Estimates from a network trained on simulations for real and hypothetical materials.

compound & symmetry & method & n_max − n_min \\
\hline
La2SiO4Se & Pbcm & ML-HSE06 & 0.04 \\
Ca4La2C6N3 & P2 & ML-r2SCANh, of the electrons alone, at long wavelengths & 0.44 \\
AgVMoO5(TeO3) & No. 14 & ML-r2SCAN0, of the electrons alone, at long wavelengths & 0.21 \\
Cs2GeO3 & No. 36 & ML-r²SCAN & 0.05 \\
In2Sn2Se7 & C2/m & ML-r²SCAN & 0.28 \\
Sc2Zr5O13 & No. 2 & ML-r²SCAN & 0.06 \\
β-BaZrF6 & - & ML-HSE06 & 0.02 \\
CaSn(AsO4)2 & No. 12 & ML-HSE06 & 0.06 \\
ZnBeO2 & No. 122 & ML-HSE06 & 0.02 \\
NbVO4 & Cmm2 & ML-HSE06 & 0.17 \\
Bi2Ge(SO3)4 & P21/c & ML-HSE06 & 0.08 \\
Li2SrV4O12 & No. 125 & ML-HSE06 & 0.05 \\
Ra4PtHf3O12 & No. 2 & ML-r²SCAN & 0.02 \\
Hg2VO3 & No. 2 & ML-HSE06 & 0.71 \\
HoLiTe2 & No. 113 & ML-HSE06 & 0.06 \\
MgCrO4 & C2/m & ML-r²SCAN & 0.05 \\
LaCrTeO6 & P-31c & ML-r2SCAN+U and HSE06 & 0.13 \\
Sr3BaS4 & Cmmm & ML-HSE06 & 0.00 \\
TlLuS2 & No. 166 & ML-HSE06 & 0.13 \\
MnZn2Si2GeO10 & No. 54 & ML-HSE06 & 0.14 \\
BaLi6NiPdO7 & No. 12 & ML-r²SCAN & 0.16 \\
GaGeS3 & No. 162 & ML-r2SCAN, of the electrons alone, at long wavelengths & 0.63 \\
alpha-SrGe(PO4)2 & - & ML-HSE06 & 0.02 \\
AgPo4O12 & No. 1 & ML-r2SCAN+U and HSE06 & 0.37 \\
Y3CuO6 & P-1 & ML-r²SCAN & 0.46 \\
Na15Co4Ag5Se4O8 & No. 123 & ML-HSE06 & 0.08 \\
Cd2(MoO4)(OH)2 & No. 15 & ML-HSE06 & 0.06 \\
Ra3Sr3Ge12N4O24 & No. 147 & ML-HSE06 & 0.02 \\
Zn2Fe2OsPbO8 & No. 2 & ML-r2SCAN+U and HSE06 & 0.19 \\
BaAg2GeTe2Se2 & No. 5 & ML-HSE06 & 0.29 \\
Nd3TeO6Br3 & No. 176 & ML-HSE06 & 0.08 \\
SrMgCu2F8 & Cmc21 & ML-HSE06 & 0.03 \\